Machine-learning estimates for possibly hypothetical materials (not simulated directly)

Compound & Functional & Remark & Result \\
\hline
Al0.4375Ga0.5625As/Si0.5Ge0.5 on GaAs(001) & ML-HSE06 with spin–orbit coupling & this method failed a lab check & valence-band offset (Al0.4375Ga0.5625As minus Si0.5Ge0.5) -0.46 eV \\
interface of In0.8125Al0.1875As0.625Sb0.375 with GaSb grown on GaSb(110) & ML-HSE06 with spin–orbit coupling & this method failed a lab check & valence-band offset (In0.8125Al0.1875As0.625Sb0.375 minus GaSb) -0.33 eV \\
interface of In0.5625Al0.1875Ga0.25Sb with In0.5Al0.125Ga0.375Sb grown on InSb(110) & ML-HSE06 with spin–orbit coupling & this method failed a lab check & valence-band offset (In0.5625Al0.1875Ga0.25Sb minus In0.5Al0.125Ga0.375Sb) -0.04 eV \\
interface of GaN with In0.1875Al0.375Ga0.4375N grown on In0.125Al0.875N(0001) & ML-HSE06 with spin–orbit coupling & this method failed a lab check & valence-band offset (GaN minus In0.1875Al0.375Ga0.4375N) 0.02 eV \\
interface of Zn0.5Hg0.5Te with Al0.0625Ga0.9375P0.6875Sb0.3125 grown on InAs0.4375Sb0.5625(001) & ML-HSE06 with spin–orbit coupling & this method failed a lab check & valence-band offset (Hg0.5Zn0.5Te minus Al0.0625Ga0.9375P0.6875Sb0.3125) -0.37 eV \\
interface of Ga0.0625In0.9375P with In0.25Al0.5625Ga0.1875As0.5Sb0.5 grown on InP(001) & ML-HSE06 with spin–orbit coupling & this method failed a lab check & valence-band offset (In0.9375Ga0.0625P minus In0.25Al0.5625Ga0.1875As0.5Sb0.5) -0.67 eV \\
interface of GaAs with AlSb0.0625P0.9375 grown on GaAs0.5625P0.4375(001) & ML-HSE06 with spin–orbit coupling & this method failed a lab check & valence-band offset (GaAs minus AlP0.9375Sb0.0625) 0.85 eV \\
In0.25Ga0.75As/In0.5625Ga0.4375As0.3125P0.6875 on GaAs(001) & ML-HSE06 with spin–orbit coupling & this method failed a lab check & valence-band offset (In0.25Ga0.75As minus In0.5625Ga0.4375As0.3125P0.6875) 0.31 eV \\
GaAs0.9375P0.0625/In0.0625Al0.9375As on InP(001) & ML-HSE06 with spin–orbit coupling & this method failed a lab check & valence-band offset (GaAs0.9375P0.0625 minus In0.0625Al0.9375As) 0.54 eV \\
interface of Ga0.5Al0.5N with In0.125Al0.375Ga0.5N grown on GaN(0001) & ML-HSE06 with spin–orbit coupling & this method failed a lab check & valence-band offset (Al0.5Ga0.5N minus In0.125Al0.375Ga0.5N) -0.22 eV \\
interface of AlSb0.375As0.625 with In0.5Ga0.5As0.8125P0.1875 grown on InP(001) & ML-HSE06 with spin–orbit coupling & this method failed a lab check & valence-band offset (AlAs0.625Sb0.375 minus In0.5Ga0.5As0.8125P0.1875) -0.04 eV \\
interface of Mg0.25Cd0.75Se with CdTe0.375S0.625 grown on InP(110) & ML-HSE06 with spin–orbit coupling & this method failed a lab check & valence-band offset (Cd0.75Mg0.25Se minus CdS0.625Te0.375) -0.55 eV \\
interface of In0.125Al0.875As0.0625P0.125Sb0.8125 with Al0.5Ga0.5As0.375Sb0.625 grown on GaAs(001) & ML-HSE06 with spin–orbit coupling & this method failed a lab check & valence-band offset (In0.125Al0.875As0.0625P0.125Sb0.8125 minus Al0.5Ga0.5As0.375Sb0.625) 0.03 eV \\
interface of Ge0.21875Si0.78125 with Sn0.0625Ge0.9375 grown on Ge0.875Sn0.125(001) & ML-HSE06 with spin–orbit coupling & this method failed a lab check & valence-band offset (Si0.78125Ge0.21875 minus Ge0.9375Sn0.0625) -0.38 eV \\
interface of In0.5625Al0.4375As0.9375P0.0625 with Ga0.5In0.5As grown on In0.75Al0.25As(001) & ML-HSE06 with spin–orbit coupling & this method failed a lab check & valence-band offset (In0.5625Al0.4375As0.9375P0.0625 minus In0.5Ga0.5As) -0.27 eV \\
interface of In0.3125Al0.625Ga0.0625As0.625P0.375 with Al0.1875In0.8125As grown on InP(001) & ML-HSE06 with spin–orbit coupling & this method failed a lab check & valence-band offset (In0.3125Al0.625Ga0.0625As0.625P0.375 minus In0.8125Al0.1875As) -0.32 eV \\
interface of Ge0.21875Si0.78125 with GaP0.125As0.875 grown on Si(110) & ML-HSE06 with spin–orbit coupling & this method failed a lab check & valence-band offset (Si0.78125Ge0.21875 minus GaAs0.875P0.125) -0.21 eV \\
interface of Cd0.4375Zn0.5625S with GaAs grown on GaAs(001) & ML-HSE06 with spin–orbit coupling & this method failed a lab check & valence-band offset (Zn0.5625Cd0.4375S minus GaAs) -1.46 eV \\
interface of Al0.8125In0.1875As with In0.125Al0.875As0.4375P0.5625 grown on AlAs0.75P0.25(001) & ML-HSE06 with spin–orbit coupling & this method failed a lab check & valence-band offset (In0.1875Al0.8125As minus In0.125Al0.875As0.4375P0.5625) 0.39 eV \\
Si0.75Ge0.125Sn0.125/ZnS0.5625Te0.4375 on Si0.0625Ge0.9375(001) & ML-HSE06 with spin–orbit coupling & this method failed a lab check & valence-band offset (Si0.75Ge0.125Sn0.125 minus ZnS0.5625Te0.4375) 0.66 eV \\
Si0.0625Ge0.9375/Si0.3125Ge0.6875 on Si(001) & ML-HSE06 with spin–orbit coupling & this method failed a lab check & valence-band offset (Si0.0625Ge0.9375 minus Si0.3125Ge0.6875) 0.27 eV \\
interface of MgS with In0.1875Ga0.8125P0.8125Sb0.1875 grown on Ge(110) & ML-HSE06 with spin–orbit coupling & this method failed a lab check & valence-band offset (MgS minus In0.1875Ga0.8125P0.8125Sb0.1875) -2.42 eV \\
interface of Ga0.75In0.25As with In0.25Al0.75As0.625P0.375 grown on In0.25Ga0.75As(001) & ML-HSE06 with spin–orbit coupling & this method failed a lab check & valence-band offset (In0.25Ga0.75As minus In0.25Al0.75As0.625P0.375) 0.52 eV \\
interface of InP with ZnSe grown on Al0.4375Ga0.5625Sb(001) & ML-HSE06 with spin–orbit coupling & this method failed a lab check & valence-band offset (InP minus ZnSe) 0.22 eV \\
interface of Ga0.5Al0.5Sb with GaSb0.5625As0.4375 grown on GaAs(001) & ML-HSE06 with spin–orbit coupling & this method failed a lab check & valence-band offset (Al0.5Ga0.5Sb minus GaAs0.4375Sb0.5625) 0.21 eV \\
interface of Al0.3125In0.6875As with Al0.375In0.625Sb grown on InAs(001) & ML-HSE06 with spin–orbit coupling & this method failed a lab check & valence-band offset (In0.6875Al0.3125As minus In0.625Al0.375Sb) -0.75 eV \\
interface of Ga0.1875In0.8125As with Al0.0625In0.9375P grown on InP(110) & ML-HSE06 with spin–orbit coupling & this method failed a lab check & valence-band offset (In0.8125Ga0.1875As minus In0.9375Al0.0625P) 0.59 eV \\
interface of Mg0.125Cd0.25Zn0.625O with Ga0.75Al0.25N grown on GaN(0001) & ML-HSE06 with spin–orbit coupling & this method failed a lab check & valence-band offset (Mg0.125Cd0.25Zn0.625O minus Al0.25Ga0.75N) 0.26 eV \\
interface of In0.25Al0.0625Ga0.6875Sb with CdSe0.9375S0.0625 grown on In0.75Ga0.25As(001) & ML-HSE06 with spin–orbit coupling & this method failed a lab check & valence-band offset (In0.25Al0.0625Ga0.6875Sb minus CdS0.0625Se0.9375) 1.60 eV \\
GaSb/Hg0.4375Cd0.5625S0.625Se0.375 on GaSb(110) & ML-HSE06 with spin–orbit coupling & this method failed a lab check & valence-band offset (GaSb minus Hg0.4375Cd0.5625S0.625Se0.375) 1.29 eV \\
interface of Ga0.375In0.625As with In0.1875Al0.75Ga0.0625As0.5625P0.4375 grown on In0.4375Al0.5625As(001) & ML-HSE06 with spin–orbit coupling & this method failed a lab check & valence-band offset (In0.625Ga0.375As minus In0.1875Al0.75Ga0.0625As0.5625P0.4375) 0.48 eV \\
interface of GaN with Zn0.75Mg0.25O grown on GaN(10−10) & ML-HSE06 with spin–orbit coupling & this method failed a lab check & valence-band offset (GaN minus Mg0.25Zn0.75O) 0.17 eV \\